Surrogate-model predictions

At the ML-predicted r2SCAN+rVV10 level, the Mg(10-11) (P63/mmc)/HfO2(011) (Pbca) interface (remark: this method failed a lab check: work of separation) shows a work per unit area to separate the interface into two free surfaces of 1.49 J m-2.

According to ML-predicted r2SCAN+rVV10, P4/mmm MnPt(110) on R-3m RbTmO2(10-14) (remark: this method failed a lab check: work of separation) has a work per unit area to separate the interface into two free surfaces of 1.17 J m-2.

At the ML-predicted r2SCAN+rVV10 level, C2/m CuAl(10-1) on Fm-3m Ag(110) shows a work per unit area to separate the interface into two free surfaces of 2.48 J m-2.

At the ML-predicted r2SCAN+rVV10 level, the RbLaSe2(10-14) (R-3m)/TeO2(101) (P41212) interface shows a work per unit area to separate the interface into two free surfaces of 0.7 J m-2.

At the ML-predicted r2SCAN+rVV10 level, the TiPtSn(100) (F-43m)/RbCaF3(100) (Pm-3m) interface shows a work per unit area to separate the interface into two free surfaces of 0.76 J m-2.

According to ML-predicted r2SCAN+rVV10, the B13C2(01-12) (R-3m)/BaZnO2(0001) (P3121) interface (remark: this method failed a lab check: work of separation) has a work per unit area to separate the interface into two free surfaces of 2.3 J m-2.

At the ML-predicted r2SCAN+rVV10 level, Ru(0001) bonded to Ti-terminated Ti2AlN(0001) (211 MAX structure) (remark: this method has passed no lab check, and failed one on pairs that react) shows a reversible work per unit area to separate the interface into two free surfaces of 5.89 J m-2.

According to ML-predicted r2SCAN+rVV10, P6/mmm SrAg5(0001) on R-3c InF3(01-12) (remark: this method failed a lab check: work of separation) has a work per unit area to separate the interface into two free surfaces of 1.8 J m-2.

At the ML-predicted r2SCAN+rVV10 level, Sb(0001) on MoN(10−11) (δ-MoN structure) (remark: this method has passed no lab check, and failed one on pairs that react) shows a reversible work per unit area to separate the interface into two free surfaces of 1.58 J m-2.

At the ML-predicted r2SCAN+rVV10 level, La(001) bonded to HfO2(110) (polar orthorhombic hafnia structure) (remark: this method failed a lab check: a work of adhesion's change between two substrates) shows a reversible work per unit area to separate the interface into two free surfaces of 1.85 J m-2.

According to ML-predicted r2SCAN+rVV10, Ce(001) bonded to TiB(101) (FeB structure) (remark: this method has passed no lab check, and failed one on pairs that react) has a reversible work per unit area to separate the interface into two free surfaces of 3.35 J m-2.

At the ML-predicted r2SCAN+rVV10 level, the Al(100) (Fm-3m)/NaLuS2(10-14) (R-3m) interface (remark: this method failed a lab check: work of separation) shows a work per unit area to separate the interface into two free surfaces of 0.61 J m-2.